Estimated by a model fitted to DFT

Crystal  Space group  Case  Theory  Remark  Result
α-CaF2  -  O_F substitution beside arsenic replacing a fluorine atom  ML-estimated HSE06  shallow levels aren't counted  transition level for 0/-1 relative to the VBM 4.87 eV
ZrO2  P21/c  Cr_int^+2, monoclinic  ML-predicted r2SCAN  -  migration barrier 2.57 eV
theta-Al2O3  C2/m  Mg on the Al sublattice paired with substitutional Sr on the Al site at nearest-neighbour distance  estimated HSE06  -  fixed-charge binding energy for Mg_Al(+1) + Sr_Al(+1) → Mg_Al–Sr_Al(+2) 0.88 eV
β-Ga2O3  C2/m  C_O-Fe_Ga pair  ML-HSE06  shallow levels aren't counted  +4/+3 charge-state transition energy above the VBM 1.66 eV
diamond  -  interstitial hydrogen next to a N_i interstitial  ML-predicted HSE06  -  neutral-state association energy 3.65 eV
2H-WSe2  -  Ni_W-Sr_W pair  surrogate HSE06  -  binding energy of the pair in charge state -3 -0.15 eV
Ge  Fd-3m  mobile interstitial Sb [+3], diamond-cubic  estimated r2SCAN  -  migration barrier 1.42 eV
diamond cubic Si  -  C on Si's site next to interstitial Mn  ML-estimated HSE06  -  fixed-charge binding energy for C_Si(0) + Mn_i(+2) → C_Si–Mn_i(+2) -0.09 eV
zinc-blende InP  -  Si_In-Co_i pair  ML-predicted HSE06  -  binding energy (positive if they attract) (Si_In(+1) + Co_i(+1) → Si_In–Co_i(+2)) -0.29 eV
wurtzite GaN  P63mc  nearest-neighbour configuration of substitutional Hf on the Ga site and substitutional Li on the Ga site  estimated HSE06  -  charge-conserving binding energy for Hf_Ga(+1) + Li_Ga(-1) → Hf_Ga–Li_Ga(0) 0.75 eV
cuprite Cu2O  -  Mo_Cu substitutional defect paired with the I-on-O substitution at nearest-neighbour distance  surrogate HSE06  shallow levels aren't counted  position of the 0/-1 level above the VBM 1.96 eV
baddeleyite-type HfO2  -  aluminum replacing a hafnium atom next to a hafnium vacancy  estimated HSE06  -  binding energy (positive if they attract) (Al_Hf(-1) + v_Hf(-4) → Al_Hf–v_Hf(-5)) -0.01 eV
zinc-blende GaAs  F-43m  Si on the Ga sublattice in the first coordination shell of a single Ca atom replacing Ga  estimated HSE06  -  Fermi-level-dependent binding energy at the conduction band's bottom 0.38 eV
Hf0.5Zr0.5O2 in hafnia's polar orthorhombic form, with Hf and Zr in alternate (001) planes  -  complex of substitutional Mg on the Zr site and interstitial O at nearest-neighbour separation  estimated HSE06  shallow levels aren't counted  ε(+1/0) referenced to the valence band edge 0.86 eV
SiO2  -  interstitial Ge in charge state +4, α-quartz  ML-predicted r2SCAN  -  long-range migration barrier 0.75 eV
4H-SiC  -  single Ru atom replacing C with one S atom in place of a host Si atom as its nearest neighbour  ML-predicted HSE06  shallow levels aren't counted  0/-1 transition level relative to the CBM (downward) 0.38 eV
CdTe  F-43m  Ge on interstitial sites, q = +4, zinc-blende  ML-predicted r2SCAN  -  migration barrier 1.21 eV
MgO  Fm-3m  Hf at a site normally held by Mg next to Li at a site normally held by Mg  estimated HSE06  -  stabilization energy of the pair in Hf_Mg(0) + Li_Mg(-1) → Hf_Mg–Li_Mg(-1) 0.22 eV
beta-Si3N4  -  single Al atom replacing Si and In at a site normally held by Si side by side  ML-predicted HSE06  shallow levels aren't counted  transition level above valence band (-1/-2) 1.53 eV
aluminium arsenide (AlAs)  -  vanadium at an interstitial site neighboring a silver dopant on an aluminum site  ML-predicted HSE06 hybrid DFT  -  pairing energy for (Ag_Al–vanadiumᵢ)′ from Ag_Al′′ + vanadiumᵢ• (positive if bound) 1.21 eV
rutile SnO2  P42/mnm  vacant Sn site next to W occupying one Sn site  estimated HSE06  shallow levels aren't counted  transition level above valence band (+2/+1) 0.72 eV
wurtzite ZnO  P63mc  single Ag atom replacing Zn and substitutional Be on the Zn site on neighbouring sites  ML-predicted HSE06  -  equilibrium binding energy at the valence band's top 0.2 eV
quartz-type GeO2  -  Sn on Ge's site next to interstitial N  ML-predicted HSE06  -  equilibrium binding energy at the conduction band's bottom 0.32 eV
bulk 2H-MoS2  -  mobile interstitial H, q = +1  ML-HSE06  -  migration barrier 0.58 eV